Learned estimates of DFT results for materials that may not exist (not first-principles results):

We ran ML-r2SCAN+rVV10 on amorphous Ga70Fe30 oxynitride with 42% N (remark: a learned potential made the glass) and found that its density is 5.21 g/cm³. We ran ML-r2SCAN+rVV10 on glassy Si-Sb-As (19 at.% Sb and 8 at.% As, balance Si) (remark: a learned potential made the glass) and found that its density is 3.96 g/cm³. We ran ML-r2SCAN+rVV10 on glassy Se-Ge-In (28 at.% Ge and 17 at.% In, balance Se) (remark: a learned potential made the glass) and found that its density is 5.09 g/cm³. When glassy Si-Nb-Hf-O (cation ratio Si:Nb:Hf = 48:42:10) is calculated with ML-r2SCAN+rVV10 (remark: a learned potential made the glass), the density is 3.61 g/cm³. We ran ML-r2SCAN+rVV10 on glassy In-Hf-O (cation ratio In:Hf = 97:3) (remark: a learned potential made the glass) and found that its density is 7.00 g/cm³. We ran ML-r2SCAN+rVV10 on glassy P33.3O33.3N33.3 (remark: a learned potential made the glass) and found that its density is 3.02 g/cm³. We ran ML-r2SCAN+rVV10 on glassy Sn-La-Y-O (cation ratio Sn:La:Y = 80:15:5) (remark: a learned potential made the glass) and found that its density is 6.44 g/cm³. When amorphous Ti69Sc31 oxide is calculated with ML-r2SCAN+rVV10 (remark: a learned potential made the glass), the density is 3.92 g/cm³.